Estimated by a model fitted to DFT

Crystal & System & Method & Remark & (+/0) defect level above the top of the valence band [eV] \\
\hline
m-HfO₂ & native hafnium interstitial complexed with interstitial vanadium & ML-hybrid DFT (HSE06) & shallow levels aren't counted & 4.68 \\